Bi2Zr2Te7 (space group Fd-3m) was studied in ML-r2SCANh, where its static dielectric constant equals 72.
Within ML-r2SCAN and r2SCAN+rVV10, CsSmP2S6 (space group P21) is found to have a static dielectric constant of 7.9.